Predictions of a model fitted to DFT for known or invented materials.

In2Pd2Co4C (space group I4/mmm)
functional: ML-DFT-r2SCAN
Js: 0.211 T